Output of a DFT surrogate for possibly hypothetical materials (not calculations):

ML-HSE06 with spin–orbit coupling gives the InxGa1−xP (x = 0.5)/HgxZn1−xSe (x = 0.125) interface grown on Al0.5625Ga0.4375As(001) (remark: this method failed a lab check) an E_c(second layer) - E_c(first layer) of -0.30 eV.

ML-HSE06 with spin–orbit coupling predicts that the AlxGa1−xAs (x = 0.5625)/InP interface grown on AlP(001) (remark: this method failed a lab check) has an E_c(second layer) - E_c(first layer) of -0.33 eV.

ML-HSE06 with spin–orbit coupling predicts that the In0.1875Ga0.8125As0.5625P0.4375/GaAs1−xPx (x = 0.4375) interface grown on InP(001) (remark: this method failed a lab check) has an E_c(second layer) - E_c(first layer) of 0.13 eV.

ML-HSE06 with spin–orbit coupling gives the In0.75Ga0.25As0.6875P0.3125/HgxCd1−xS (x = 0.5625) interface grown on InP(001) (remark: this method failed a lab check) an E_c(second layer) - E_c(first layer) of -0.45 eV.